# Neural-network predictions for real and hypothetical materials

At the ML model of the study of adsorption in HSE06 (starting from r2SCAN's structures) level, Sr<sub>2</sub>YAg(0 0 1) surface in #99 shows a ΔE_H* (HSE06) of -0.72 eV.